Surrogate-model predictions

According to ML-r2SCAN, carbon interstitial migration in CdTe (F-43m) (zinc-blende, charge state 0) has a migration barrier of 0.71 eV.
At the ML-predicted HSE06 level, silicon replacing zirconium paired with germanium replacing zirconium in monoclinic ZrO2 (P21/c) shows an E_b (isolated defects minus complex) for neutral defects of 0.61 eV.
At the ML-predicted HSE06 level, tantalum replacing hafnium paired with indium replacing hafnium in HfO2 (Pca21) (remark: shallow levels aren't counted) shows an E(2-/3-) - E_VBM of 5.4 eV.
At the estimated HSE06 level, the oxygen vacancy paired with yttrium replacing magnesium in periclase (MgO) shows an E_b (isolated defects minus complex) for neutral defects of 0.91 eV.